According to ML-r2SCAN+rVV10 shifted to the HSE06 gap, C8H6S2 (P21/c, #14) has a n at 589 nm of 2.05.
At the ML-r2SCAN shifted to the HSE06 gap level, CsCd4As3 (P4/mmm, #123) shows a n at 589 nm of 3.95.
At the ML-r2SCAN+U shifted to the HSE06 gap level, SrPbMnWO6 (F-43m, #216) shows a n at 589 nm of 2.41.
According to ML-r2SCAN shifted to the HSE06 gap, Li2CrO4 (R-3, #148) has a n at 589 nm of 1.99.